Surrogate-model predictions

compound; functional; W_sep [J m⁻²]
cubic YB6(111) on top of bcc V(100); ML-predicted r2SCAN+rVV10; 3.5
L12 HfIr3(111) on top of hexagonal Hf3Al3C5(0001); ML-predicted r2SCAN+rVV10; 4.37